# A fitted model's guesses for real and hypothetical materials (not calculations)

## Sr₂BeAs₂ (P4₂/mcm)
ML-r2SCAN+rVV10 results
effective mass of electrons: 0.4 mₑ

## (201̄) La₂AlGa₂ surface (C2/c)
ML-RPBE results
RPBE ΔE_ads(*H): -0.4 eV

## omega-phase Ti, single aluminum impurity atom
ML-r2SCAN results
heat of solution ΔH_sol from the pure element: -0.9 eV

## VO2F (P1)
ML-r2SCAN results
effective mass of electrons: 2.2 mₑ

## (111) Hg₂AlBi₅ surface (Cm)
ML-r2SCAN+rVV10 results
surface energy σ: 0.4 J/m²

## bilayer NbTi2Se3
ML-r2SCAN+rVV10 results
remark: this method failed a lab check
work of separation W_sep: 0.44 J/m²

## ZnCd2S3 (Cmc21)
ML-HSE06 results
optical dielectric constant: 5.1

## (110) V₂WMo₂ surface (C2/m)
ML-r2SCAN results
work function: 4.0 eV

## Na₈Sr₆Lu₆SnTe₇O₄₂ (R3̄)
ML-r2SCAN, quasi-harmonic to first order results
direction-averaged linear expansion coefficient αL(300 K) computed with the r2SCAN functional: 9 ppm/°C

## C₅H₅NOS (Pna2₁)
ML-r2SCAN results
orientation-averaged linear expansion coefficient α(300 K): 23 ppm/°C

## crystalline MoTi/amorphous zirconia
ML-r2SCAN results
remark: a learned potential made the glass
unrelaxed Wad: 4.0 J/m²

## P6422 TaSi2(10-10) on P31c Ge3N4(10-10)
ML-r2SCAN+rVV10 with HSE06 band edges results
remark: this method failed a lab check
n-type barrier height: 1.4 eV